Estimates, from a fitted model

# ML-estimated static dielectric constant; ML-estimated melting point [K]
CNF: 2.79 194
O8SnTi3: 47.2 1871
BaNaO4V: 11.4 1481
La4Mg3O15Ti3: 27.4 2079
Ag3Bi4La3O12: 28.4 1350
N0.3O0.7: 4.73 280
Sr2DyNbO6 (C2/m): 29.5 2671
B3Ba4ErS10: 11.3 1424
BF5Ni: 4.23 781
CuEuF8Sn: 6.2 907
BiO9Ta3: 63 1790
Ge2O8Sr2Ti: 20.6 1642
Bi2Cs3F9: 12.7 911
PbZr0.25Ti0.75O3: 158 1397
AgH: 16.7 696
LaNbO6Sr2: 32.7 2433
GeO6PbTi2: 60 1360
B0.94In0.06P: 9.8 2099
BaCr2S4: 12.4 1684
HTl: 19.4 379
Ba3O4 (P42/mbc): 18.7 1556
Cs2Te2O7: 9.7 1084
Li16N8OSb2: 11.7 1166
Fe4Ga3NdO12: 20.4 1626